Surrogate-model predictions

TiAl(001) [P4/mmm] grown on K2PtCl4(111) [P4/mmm] by ML-r2SCAN+rVV10 (remark: this method failed a lab check: work of separation) -> work of separation 2.65 J/m²
Lu$_{2}$Sn$_{2}$O$_{7}$(110) on Sr$_{2}$GeSe$_{4}$(100) by ML-r2SCAN+rVV10 -> work of separation 1.05 J/m²